Neural-network predictions for materials that may not exist (not simulated directly):

[ML-DFT (r2SCAN)] melt-quenched amorphous 88.9SiO2–11.1Al2O3 (mol%) (remark: a learned potential made the glass): energy of formation = -2.93 eV per atom
[ML-DFT (r2SCAN)] melt-quenched amorphous Ta0.54Ge0.46O1.159N0.741 (remark: a learned potential made the glass): energy of formation = -1.82 eV per atom
[ML-DFT (r2SCAN)] amorphous Si62Sc32Ta6 oxynitride with 23% N (remark: a learned potential made the glass): energy of formation = -2.66 eV per atom
[ML-r2SCAN+D3] melt-quenched amorphous As57S43 (remark: a learned potential made the glass): energy of formation = 0.00 eV per atom
[ML-DFT (r2SCAN)] amorphous Al50Si42Ta8 oxide (remark: a learned potential made the glass): energy of formation = -3.00 eV per atom
[ML-r2SCAN+D3] melt-quenched amorphous As38Al15S36Se11 (remark: a learned potential made the glass): energy of formation = -0.35 eV per atom
[ML-r2SCAN+D3] melt-quenched amorphous Ge27Si21Te33Se19 (remark: a learned potential made the glass): energy of formation = -0.02 eV per atom
[ML-DFT (r2SCAN)] melt-quenched amorphous 83GeO2–11TiO2–6MgO (mol%) (remark: a learned potential made the glass): energy of formation = -2.24 eV per atom
[ML-r2SCAN+D3] melt-quenched amorphous As15Si9Se76 (remark: a learned potential made the glass): energy of formation = -0.08 eV per atom
[ML-DFT (r2SCAN)] amorphous Si88Sr12 oxynitride with 17% N (remark: a learned potential made the glass): energy of formation = -2.59 eV per atom
[ML-DFT (r2SCAN)] melt-quenched amorphous Si0.66Sr0.34O1.207N0.302 (remark: a learned potential made the glass): energy of formation = -2.67 eV per atom
[ML-r2SCAN+D3] melt-quenched amorphous Ge21Ga14S65 (remark: a learned potential made the glass): energy of formation = -0.40 eV per atom
[ML-DFT (r2SCAN)] amorphous Al44Y39Si17 oxide (remark: a learned potential made the glass): energy of formation = -3.37 eV per atom
[ML-r2SCAN+D3] amorphous Ge35Te49Se16 (remark: a learned potential made the glass): energy of formation = 0.00 eV per atom
[ML-DFT (r2SCAN)] melt-quenched amorphous Ge0.91Ti0.09O1.217N0.522 (remark: a learned potential made the glass): energy of formation = -1.65 eV per atom
[ML-r2SCAN+D3] melt-quenched amorphous Si18S71Te11 (remark: a learned potential made the glass): energy of formation = -0.29 eV per atom